Estimates, from a fitted model

Columns: ML-estimated melting temperature T_m [K]; ML-estimated heat of formation [eV/atom]; ML-estimated thermal conductivity [W/(m K)]
Co2ZnSr3O7: 1600 -2.23 1.9
WPt3: 2100 -0.24 23
NiHg2: 820 -0.03 46
Fe2Mn3Mg2Si4: 1400 -0.28 3.6
CeTe1.5725Se0.2775: 1700 -1.61 2.4
Li2CBr3: 570 -1.04 1.0
YPrO3: 2400 -3.84 2.4
BiNa3S3: 990 -0.98 0.9
Al5Cr3O12: 2400 -3.06 9
Tl2ZrP2S6: 970 -0.72 0.73